| Compound | Symmetry | Method | Vibrational free energy (298 K) [meV/atom] |
|---|---|---|---|
| Hg2MgTe4Zn | I-42m | ML-r²SCAN+rVV10 | -65 |
| GeSn2Te6 | P-1 | ML-r2SCAN | -72 |
| C3GaNPb3 | Pm | ML-r2SCAN | 22 |
| P4Rh6Sc | P-6m2 | ML-r2SCAN | -2 |
| MgO6Si2Zn | R3 | ML-r2SCAN | 73 |
| Cl4CoS | Pnma | ML-r²SCAN+U | -22 |
| BBrClNdO8Po4 | Pc | ML-r2SCAN | 13 |
| FeO6PdSb2 | Cmmm | ML-r²SCAN+U | 31 |
| Li2TiBr6 | P21/c | ML-r²SCAN+rVV10 | -42 |
| Ag7B7S16Th | I-42d | ML-r2SCAN | 12 |
| Ge4La2O11Sn2 | Cmmm | ML-r²SCAN+U | 22 |
| MoSeO4 | Cmcm | ML-r²SCAN+U | 43 |